* YBr (yttrium monobromide) (space group R-3m, rhombohedral), (10-17) face: an ML model of the study of adsorption in HSE06 (starting from r2SCAN's structures) adsorption energy of H by HSE06 -0.63 eV
* Gd3Si2O8 (space group Pc): ML-r2SCAN+U mean electron effective mass 17.8 m_e
* amorphous LaSmO3/Si: ML-r2SCAN with hybrid band edges (remark: a learned potential made the glass; this method failed a lab check; 4f levels left out) electron barrier 1.65 eV
* GaAs1−xSbx (x = 0.375)/In0.3125Al0.6875As0.875P0.125 (substrate: InP(001)): ML-HSE06 + SOC (remark: this method failed a lab check) electron barrier from the first layer into the second 0.43 eV
* ZnCdTeS (space group R3m, rhombohedral): ML-r2SCAN shear modulus 20.7 GPa
* KAu2VS4 (space group Ama2, orthorhombic): ML-r2SCAN static dielectric constant 10.6
* MgCaInAsTe2 (space group P63mc, hexagonal): ML-HSE06 predicted band gap 1.57 eV
* amorphous B42Si29Ca21Al8 oxide: ML-r2SCAN+rVV10 (remark: a learned potential made the glass) Young's modulus 57 GPa